Machine-learning estimates, not calculations

ML-predicted r2SCAN+rVV10 gives Cmcm YGe3(001) on Pbam Ru5Si3(010) an interface separation energy of 3.15 J m⁻².

ML-predicted r2SCAN+rVV10 predicts that P4mm PbTiO3(100) on P4/nmm LaSF(101) has an interface separation energy of 1.27 J m⁻².

ML-predicted r2SCAN+rVV10 predicts that P6_3/mmc Ti3Al(10-10) on P-62m TaN(11-20) has an interface separation energy of 4.59 J m⁻².

ML-predicted r2SCAN+rVV10 predicts that P6_3/mmc Hf3Al3C5(0001) on I-42d CdSnAs2(110) (remark: this method failed a lab check: work of separation) has an interface separation energy of 1.92 J m⁻².

ML-predicted r2SCAN+rVV10 predicts that I4/mcm Ta2Si(112) on Pnma CoB(001) has an interface separation energy of 5.32 J m⁻².

ML-predicted r2SCAN+rVV10 predicts that R-3m Pt2Te3(0001) on P4/mmm TaRu(101) has an interface separation energy of 1.9 J m⁻².

ML-predicted r2SCAN+rVV10 predicts that Fm-3m TaC(100) on P6_3/mmc La(0001) has an interface separation energy of 2.48 J m⁻².

ML-predicted r2SCAN+rVV10 predicts that Ag(001) on NiSi(011) (MnP structure) (remark: this method has passed no lab check, and failed one on pairs that react) has a work of interfacial separation per unit area of 2.21 J m⁻².